Output of a DFT surrogate for materials that may not exist (not simulated directly)

When amorphous Si86B9La5 oxide is calculated with ML-r²SCAN+rVV10 (remark: a learned potential made the glass), the gravimetric density is 2.4 g cm⁻³.

We ran ML-r²SCAN+rVV10 on amorphous Ta66Se23Sn11 oxide (remark: a learned potential made the glass) and found that its gravimetric density is 6.7 g cm⁻³.